Rough figures, taken from calculations and perturbed at random

When C on O's site next to Ca on Hf's site in monoclinic HfO2 (P21/c) is calculated with approximate HSE06 hybrid DFT, the transition level ε(−3/−1) measured down from the CBM is 1.55 eV. When a complex of antisite Si on the C sublattice and N on the C site in 4H-carborundum is calculated with approximate HSE06 hybrid DFT, the binding energy for (N_{C}–Si_{C})^{-1} formed from N_{C}^{+1} + Si_{C}^{0} + 2 e⁻ (positive means attraction) is 0.13 eV. We ran approximate HSE06 hybrid DFT on a complex of O on the N site and C on the Si site in β-trisilicon tetranitride (remark: the host may rearrange around O_N(-1)) and found that its binding energy for (C_{Si}–O_{N})^{-2} formed from C_{Si}^{-1} + O_{N}^{-1} (positive means attraction) is 2.44 eV. We ran approximate HSE06 hybrid DFT on a complex of an Al vacancy and Ga on the Al site in α-aluminium oxide (remark: Ga_Al–v_Al can rearrange into a lower defect) and found that its transition level ε(−3/−2) measured from the VBM is 1.94 eV. We ran approximate HSE06 hybrid DFT on Al on Si's site next to Se on Si's site in diamond cubic Si (Fd-3m) and found that its binding energy for neutral defects (positive means attraction) is 2.24 eV. We ran approximate HSE06 hybrid DFT on a complex of H in an interstitial position and Hf on the Al site in aluminium nitride and found that its binding energy for p-type limit, EF = Ev (positive means attraction) is -0.32 eV.